A fitted model's guesses for materials that may not exist (not simulated directly):

| Crystal | Space group | Case | Theory | Remark | Result |
|---|---|---|---|---|---|
| IrPtBe2 | Cm | - | ML-PBEsol | - | G 122 GPa |
| ordered Hf0.5Ti0.5O2 | P2/c | zinc on the titanium site, under the most favorable growth conditions for the defect | ML-r²SCAN with HSE06 band edges | further charges may be stable | formation energy (E_F = E_g/2) 0.98 eV |